Within ML-r2SCAN+rVV10 with HSE06 band edges, La2O2Te(103) contacted by Ni3Se2(11-20) (remark: this method failed a lab check) is found to have an electron injection barrier of 1.7 eV.
Within ML-r2SCAN+rVV10, a neutral Se-site vacancy in Mo2SeS3 in #187 (Se-rich) is found to have a formation energy of 2.6 eV.
Within ML-r2SCAN+U, Cs3RbPu6Hg2O24 in #6 is found to have a predicted E_g of 1.3 eV.
Within ML-r2SCAN+rVV10 with HSE06 band edges, PbSe(100) contacted by Ni3Si(100) (remark: this method failed a lab check) is found to have an electron injection barrier of -0.2 eV.
N on O's site in Al2Ge2O7 in C2/c (in the growth that favours it most) was studied in ML-r2SCAN with HSE06 band edges (remark: further charges may be stable), where its defect formation enthalpy with the Fermi energy at midgap equals 3.1 eV.
Within ML-r2SCAN, Pd2Al2O3S2 in #44 is found to have a shear modulus μ of 34 GPa.
The (01-12) surface of Ho3Cd3Ge3OsO16 in R3m was studied in ML-r2SCAN (remark: 4f levels left out), where its ionization potential equals 5.2 eV.
Within ML-r2SCAN, Nb3Ir on amorphous SiO2 (remark: a learned potential made the glass; this method failed a lab check) is found to have an effective workfunction Φ_eff of 4.0 eV.
Within ML-r2SCAN, a neutral S-site vacancy in sodium nickel sulfide (NaNi3S4) in #84 (S-rich) is found to have a formation energy of 2.3 eV.
Co3Ag on amorphous SiO2 was studied in ML-r2SCAN (remark: a learned potential made the glass; this method failed a lab check), where its effective workfunction Φ_eff equals 3.9 eV.
The (211) surface of Rh in Pm-3n was studied in ML-r2SCAN, where its E_vac − E_F equals 4.8 eV.
H vacancy diffusion in C9H12BrNO3S in #2 (ion charge: 2, path: the easiest) was studied in ML-r2SCAN on a learned potential's paths, where its migration energy equals 0.7 eV.
vanadium copper arsenide (V5Cu6As) in #71 was studied in ML-r2SCAN, where its predicted E_g equals 0.0 eV.
Within ML-HSE06 + SOC, CdTe0.875Se0.125/Hg0.5Mg0.5S0.25Te0.75 on CdTe(001) (remark: this method failed a lab check) is found to have an E_v(CdSe0.125Te0.875) - E_v(Hg0.5Mg0.5S0.25Te0.75) of 0.1 eV.
Within ML-r2SCAN, intermetallic HfWGa in #59 is found to have a shear modulus μ of 85 GPa.
An isolated Nb solute atom in hafnium (Hf) in #194 was studied in ML-r2SCAN, where its enthalpy of solution from the pure element equals 0.6 eV.
Within ML-r2SCAN+rVV10, C21H14ClFO2 in P-1 is found to have an E_form of -0.1 eV/atom.
the interface between crystalline AlIr and amorphous ZrO2 was studied in ML-r2SCAN (remark: a learned potential made the glass; this method failed a lab check), where its effective workfunction Φ_eff equals 4.1 eV.
An isolated As solute atom in bcc tungsten was studied in ML-r2SCAN, where its enthalpy of solution from the pure element equals 1.9 eV.
Within ML-HSE06 + SOC, Cd0.4375Zn0.5625Te/Zn0.4375Cd0.5625Se0.1875Te0.8125 on ZnTe(001) (remark: this method failed a lab check) is found to have an E_c(Zn0.4375Cd0.5625Se0.1875Te0.8125) - E_c(Zn0.5625Cd0.4375Te) of -0.3 eV.
A neutral Mn-site vacancy in manganese disulfide (MnS2) in #58 (Mn-rich) was studied in ML-r2SCAN, where its formation energy equals 3.0 eV.
Within ML-PBE0, Ag18Ge4WN2O25 in #5 is found to have an E_form of -0.7 eV/atom.
A neutral O vacancy in LiBeVO4 in I-4 (O-rich) was studied in ML-r2SCAN+U, where its formation energy equals 5.6 eV.
Within ML-r2SCAN, a neutral O-site vacancy in barium neodymium copper oxide (Ba4Nd2Cu6O13) in #119 (O-rich) is found to have a formation energy of 1.8 eV.